Surrogate-model predictions for known or invented materials (not first-principles results).

## melt-quenched amorphous Sr-B-O (cation ratio Sr:B = 80:20)
ML-r2SCAN results
remark: a learned potential made the glass
static dielectric constant: 12.4

## amorphous Si52Zr34Hf14 oxide
ML-r2SCAN with HSE06's shift results
remark: a learned potential made the glass; this method failed a lab check
predicted Tauc gap: 5.67 eV

## a-Fe-Ir-Co-Si (30 at.% Ir, 23 at.% Co and 6 at.% Si, balance Fe)
ML-r2SCAN results
remark: a learned potential made the glass
formation energy: 0.01 eV/atom

## CaAu5 on BeTe(001)
ML-r2SCAN results
interface energy: -0.14 J/m²

## amorphous Sb10Se86Te4
ML-r2SCAN+rVV10 results
remark: a learned potential made the glass
Young's modulus: 13.6 GPa

## Ag$_{3}$Mg$_{3}$Sc$_{2}$ in R3m
ML-r2SCAN results
plasma frequency: 4.13 eV

## amorphous Al86Si10Sc4 oxide
ML-r2SCAN results
remark: a learned potential made the glass
predicted gap with tail states: 4.23 eV

## BaPZn in C2/m
ML-r2SCAN+rVV10 results
predicted band gap: 0.11 eV

## melt-quenched amorphous scandium silicon aluminum oxide (Sc$_{0.72}$Si$_{0.19}$Al$_{0.09}$O$_{1.595}$)
ML-r2SCAN+rVV10 results
remark: a learned potential made the glass
density: 3.50 g/cm³

## In$_{5}$Ti$_{2}$ in P4/mbm
ML-r2SCAN results
bulk modulus: 79 GPa

## As$_{3}$S$_{9}$TeTi$_{3}$ in P1
ML-r2SCAN+D4 results
energy of formation: -0.82 eV/atom

## Ag$_{2}$Se$_{3}$Si in Cmc2$_{1}$
ML-TASK results
predicted band gap: 1.81 eV

## MgCd7O8 in P3m1, interstitial H
ML-HSE06 results
remark: further charges may be stable
transition level above valence band (+1/0): 1.43 eV

## O$_{24}$Pb$_{7}$RuSr$_{8}$ in P-1, (12-2) face
ML-r2SCAN results
surface energy: 0.87 J/m2

## melt-quenched amorphous hafnium zirconium lanthanum oxide (Hf$_{0.49}$Zr$_{0.37}$La$_{0.14}$O$_{1.93}$)
ML-r2SCAN+rVV10 results
remark: a learned potential made the glass
formation energy: -3.73 eV/atom

## Rh(111) on NaTaO3(120) (orthorhombic perovskite structure)
ML-r2SCAN+rVV10 with HSE06 band edges results
electron barrier: 0.72 eV